Surrogate-model predictions

monoclinic hafnium dioxide, (Zr_Hf–Co_i) defect complex by ML-predicted HSE -> binding energy (positive if they attract) (Zr_Hf(0) + Co_i(+1) → Zr_Hf–Co_i(+1)) 0.03 eV
anatase TiO2 (I41/amd), Fe on Ti's site next to Ge on Ti's site by ML-estimated HSE (remark: shallow levels aren't counted) -> transition level below conduction band (+1/0) 2.5 eV
indium monophosphide, (Cl_P–F_P) defect complex by ML-predicted HSE (remark: shallow levels aren't counted) -> transition level above valence band (+4/+2) 0.23 eV
rhombohedral lithium metatantalate (R3c), diffusion of oxygen-site iodine via oxygen vacancies, +3 charge state by ML-HSE -> migration barrier 2.49 eV
HfSiO4 (I41/amd), Lu migration by the interstitial mechanism, zircon-type, charge +3 by estimated r²SCAN -> migration barrier 1.38 eV
α-quartz germanium oxide (P3121), (Si_Ge–Ni_i) defect complex by ML-predicted HSE -> binding energy (positive if they attract) (Si_Ge(0) + Ni_i(+2) → Si_Ge–Ni_i(+2)) 0.02 eV
monoclinic zirconium oxide, (Mn_Zr–H_i) defect complex by ML-estimated HSE (remark: shallow levels aren't counted) -> transition level above valence band (+3/+2) 0.38 eV
monoclinic indium gallium zinc oxide (P2/m), (Nb_Zn–Si_In) defect complex, an ordered alloy by ML-HSE -> binding energy (positive if they attract) (between neutral defects) -0.12 eV
diamond cubic Si (Fd-3m), interstitial Cu next to interstitial Fe by surrogate HSE (remark: shallow levels aren't counted) -> transition level above valence band (+2/+1) 0.29 eV
alpha-quartz silicon(IV) oxide, (Ca_Si–Hf_Si) defect complex by surrogate HSE -> binding energy (positive if they attract) (Fermi level at the conduction band's bottom) 0 eV
Ge (Fd-3m), vanadium migration by the interstitial mechanism, diamond-cubic, charge +3 by estimated r²SCAN -> migration barrier 1.18 eV
β-trisilicon tetranitride, (Hf_Si–Y_Si) defect complex by estimated HSE (remark: shallow levels aren't counted) -> transition level below conduction band (0/-1) 4.78 eV
molybdenite (molybdenum(IV) sulfide) (P63/mmc), (Cl_S–Na_i) defect complex by ML-estimated HSE (remark: shallow levels aren't counted) -> transition level above valence band (+1/0) 1.32 eV
aluminium nitride, (Ag_Al–Cd_Al) defect complex by ML-HSE (remark: shallow levels aren't counted) -> transition level above valence band (-1/-2) 1.7 eV
monoclinic ordered Hf0.5Zr0.5O2 (Pc), (Ga_Hf–Zn_Zr) defect complex, an ordered alloy by ML-estimated HSE -> binding energy (positive if they attract) (Ga_Hf(-3) + Zn_Zr(-2) → Ga_Hf–Zn_Zr(-5)) -0.5 eV
bixbyite indium sesquioxide, (Be_In–Ga_In) defect complex by ML-predicted HSE (remark: shallow levels aren't counted) -> transition level above valence band (0/-1) 1.27 eV
zinc-blende Si0.5Ge0.5, (Cr_i–N_i) defect complex, an ordered alloy by estimated HSE -> binding energy (positive if they attract) (Fermi level at the valence band's top) 1.16 eV
magnesium monoxide, (Ag_Mg–B_Mg) defect complex by ML-HSE (remark: shallow levels aren't counted) -> transition level above valence band (+2/+1) 0.49 eV
cubic carbon (Fd-3m), (Cr_C–P_C) defect complex by ML-estimated HSE -> binding energy (positive if they attract) (Cr_C(-1) + P_C(0) → Cr_C–P_C(-1)) 1.6 eV
zinc-blende GaAs (F-43m), Ga on As's site next to interstitial Cr by surrogate HSE (remark: shallow levels aren't counted) -> transition level above valence band (+1/0) 0.19 eV
monoclinic gallia, (As_O–Si_Ga) defect complex by ML-estimated HSE (remark: shallow levels aren't counted) -> transition level above valence band (+2/+1) 1.93 eV
theta-Al2O3 (C2/m), F on O's site next to Mo on Al's site by ML-HSE (remark: shallow levels aren't counted) -> transition level above valence band (+4/+3) 0.56 eV
zinc-blende boron nitride, (Fe_B–W_B) defect complex by ML-predicted HSE -> binding energy (positive if they attract) (Fe_B(0) + W_B(+3) → Fe_B–W_B(+3)) 0.33 eV
ZrSiO4 (I41/amd), Pt migration by the interstitial mechanism, zircon-type, charge 0 by ML-estimated HSE -> migration barrier 0.59 eV
CaF2 (Fm-3m), Cl on F's site next to Sn on Ca's site by ML-estimated HSE (remark: shallow levels aren't counted) -> transition level below conduction band (0/-1) 1.27 eV
sinoite (disilicon dinitride oxide), (C_N–Cr_i) defect complex by ML-HSE -> binding energy (positive if they attract) (Fermi level at the valence band's top) 0.57 eV
cadmium(II) telluride, tungsten diffusing interstitially, neutral by ML-r²SCAN -> migration barrier 0.92 eV
BeO (P63mc), Pt migration by the interstitial mechanism, wurtzite, charge +2 by ML-estimated r²SCAN -> migration barrier 1.68 eV
ceria (cerium(IV) oxide) (Fm-3m), (Sr_Ce–Li_i) defect complex by ML-HSE -> binding energy (positive if they attract) (Sr_Ce(0) + Li_i(+1) → Sr_Ce–Li_i(+1)) 0.41 eV
zinc monoxide, (H_i–Mn_i) defect complex by ML-HSE -> binding energy (positive if they attract) (H_i(+1) + Mn_i(0) + e⁻ → H_i–Mn_i(0)) 0.38 eV
rhombohedral yttrium oxide fluoride (R-3m), tantalum diffusing interstitially, +3 charge state by ML-estimated r²SCAN -> migration barrier 1.75 eV
4H-carborundum, (V_Si–Li_i) defect complex by ML-HSE -> binding energy (positive if they attract) (v_Si(-3) + Li_i(+1) → v_Si–Li_i(-2)) 4 eV